Calculated results with some random noise added

* alpha-aluminum oxide [#167], La–Cl defect pair (La$_{Al}$–Cl$_{O}$): approximate HSE06 hybrid DFT (remark: Cl_O–La_Al(-1) has rearranged away from the named sites; the host may rearrange around Cl_O–La_Al(-1)) transition level above valence band (+1/-1) 7.82 eV
* monoclinic hafnia, oxygen–hafnium divacancy (V$_{O}$–V$_{Hf}$): approximate HSE06 hybrid DFT (remark: v_Hf–v_O(-4) may not be converged; v_Hf–v_O(-5) may not be converged; at or just beyond a band edge in HSE06) transition level above valence band (-4/-5) 5.97 eV
* diamond cubic Si [Fd-3m], Zn on Si's site next to interstitial C: approximate HSE06 hybrid DFT (remark: Zn_Si–C_i(+1) can rearrange into a lower defect; Zn_Si–C_i(+1) has rearranged away from the named sites; the host may rearrange around Zn_Si–C_i(+1); Zn_Si–C_i(0) can rearrange into a lower defect; Zn_Si–C_i(0) has rearranged away from the named sites; the host may rearrange around Zn_Si–C_i(0); Zn_Si–C_i can rearrange into a lower defect) transition level above valence band (+1/0) 0.83 eV
* wurtzite gallium(III) nitride, C–As defect pair (C$_{N}$–As$_{N}$): approximate HSE06 hybrid DFT transition level above valence band (+2/+1) -0.02 eV